Machine-learning estimates, not calculations

We ran ML-estimated hybrid DFT (HSE06) on the complex formed by a vanadium interstitial defect and the gallium vacancy in zinc-blende gallium(III) arsenide (space group No. 216) (remark: shallow levels aren't counted) and found that its (0/1-) CTL below the CBM is 1.01 eV.

When the Cr<sub>i</sub>-Cl<sub>i</sub> associate in diamond cubic silicon is calculated with estimated hybrid DFT (HSE06), the complex binding energy (> 0 is attractive) for Cl<sub>i</sub>[0] + Cr<sub>i</sub>[1+] → (Cl<sub>i</sub>–Cr<sub>i</sub>)[1+] is 0.93 eV.

When the H<sub>i</sub>-As<sub>In</sub> associate in bixbyite indium(III) oxide is calculated with ML-predicted hybrid DFT (HSE06), the complex binding energy (> 0 is attractive) for As<sub>In</sub>[0] + H<sub>i</sub>[1+] → (As<sub>In</sub>–H<sub>i</sub>)[1+] is 0.76 eV.

When Be on B's site next to Lu on B's site in BN (space group F-43m) is calculated with ML-hybrid DFT (HSE06) (remark: shallow levels aren't counted), the (0/1-) CTL above the VBM is 1.5 eV.

When the O<sub>i</sub>-La<sub>Zr</sub> associate in monoclinic zirconium dioxide (space group No. 14) is calculated with ML-hybrid DFT (HSE06) (remark: shallow levels aren't counted), the (1-/3-) CTL above the VBM is 2.65 eV.

When the sulfur–vacancy pair moving on the nitrogen sublattice in orthorhombic disilicon dinitride oxide (space group No. 36) (q = 0) is calculated with surrogate DFT (r2SCAN), the migration barrier is 4.58 eV.

When interstitial K next to interstitial Li in 2H-WS2 (space group P63/mmc) is calculated with surrogate hybrid DFT (HSE06), the complex binding energy (> 0 is attractive) for neutral defects is -0.35 eV.

When Ge on Si's site next to interstitial Be in 3C-SiC (space group F-43m) is calculated with surrogate hybrid DFT (HSE06), the complex binding energy (> 0 is attractive) for Ge<sub>Si</sub>[0] + Be<sub>i</sub>[2+] → (Ge<sub>Si</sub>–Be<sub>i</sub>)[2+] is 0.13 eV.

We ran ML-hybrid DFT (HSE06) on the Si<sub>Ca</sub>-Na<sub>Ca</sub> associate in fluorite calcium fluoride and found that its complex binding energy (> 0 is attractive) for n-type limit, E<sub>F</sub> = E<sub>c</sub> is -0.45 eV.

When the N<sub>i</sub>-Ge<sub>C</sub> associate in cubic diamond (carbon) is calculated with ML-hybrid DFT (HSE06) (remark: shallow levels aren't counted), the (1+/0) CTL above the VBM is 1.75 eV.

We ran ML-predicted hybrid DFT (HSE06) on Fe on Ga's site next to Mo on Ga's site in wurtzite GaN (space group P63mc) and found that its complex binding energy (> 0 is attractive) for p-type limit, E<sub>F</sub> = E<sub>v</sub> is -0.05 eV.

When the Fe<sub>i</sub>-Cu<sub>Si</sub> associate in hafnium orthosilicate (HfSiO<sub>4</sub>) (space group No. 141) is calculated with ML-estimated hybrid DFT (HSE06), the complex binding energy (> 0 is attractive) for Cu<sub>Si</sub>[0] + Fe<sub>i</sub>[3+] → (Cu<sub>Si</sub>–Fe<sub>i</sub>)[3+] is 1.97 eV.

We ran ML-estimated DFT (r2SCAN) on the boron–vacancy pair moving on the cadmium sublattice in zinc-blende cadmium telluride (space group No. 216) (q = -1) and found that its migration barrier is 2.07 eV.

When the complex formed by a vanadium interstitial defect and a fluorine interstitial defect in ZB indium(III) phosphide is calculated with estimated hybrid DFT (HSE06) (remark: shallow levels aren't counted), the (1+/0) CTL above the VBM is 0.96 eV.

We ran estimated DFT (r2SCAN) on Cl migration by the vacancy mechanism in TiO2 (space group P42/mnm) (rutile, on O's site, paired with a vacancy of O, charge +1) and found that its migration barrier is 2.5 eV.

We ran surrogate hybrid DFT (HSE06) on La on Zn's site next to Si on O's site in InGaZnO4 (space group P2/m) (an ordered alloy) (remark: shallow levels aren't counted) and found that its (0/1-) CTL below the CBM is 0.67 eV.

We ran ML-estimated hybrid DFT (HSE06) on H migration by the interstitial mechanism in GeO2 (space group P42/mnm) (rutile, charge -1) and found that its migration barrier is 0.79 eV.

When the Na<sub>Mo</sub>-C<sub>S</sub> associate in molybdenite (molybdenum disulphide) (space group No. 194) is calculated with ML-estimated hybrid DFT (HSE06) (remark: shallow levels aren't counted), the (2-/3-) CTL above the VBM is 1.26 eV.

When the F<sub>O</sub>-Be<sub>Hf</sub> associate in hafnia (HfO<sub>2</sub>) (space group No. 29) is calculated with ML-hybrid DFT (HSE06) (remark: shallow levels aren't counted), the (2+/1+) CTL above the VBM is 0.71 eV.

When the Mg<sub>Sn</sub>-Cd<sub>Sn</sub> associate in alpha-stannous oxide is calculated with ML-hybrid DFT (HSE06) (remark: shallow levels aren't counted), the (0/2-) CTL above the VBM is 0.42 eV.

We ran ML-estimated hybrid DFT (HSE06) on the V<sub>O</sub>-Sn<sub>La</sub> associate in hexagonal lanthana (remark: shallow levels aren't counted) and found that its (2-/3-) CTL above the VBM is 4.61 eV.

When the Cl<sub>i</sub>-Fe<sub>Al</sub> associate in w-aluminum nitride is calculated with ML-hybrid DFT (HSE06) (remark: shallow levels aren't counted), the (1-/2-) CTL above the VBM is 4.06 eV.

We ran surrogate hybrid DFT (HSE06) on the Mo<sub>Ga</sub>-Al<sub>Ga</sub> associate in zinc-blende gallium antimonide and found that its complex binding energy (> 0 is attractive) for p-type limit, E<sub>F</sub> = E<sub>v</sub> is 0.01 eV.

When As<sub>i</sub> migration in wurtzite beryllia (space group No. 186) (q = +3) is calculated with ML-DFT (r2SCAN), the migration barrier is 2.08 eV.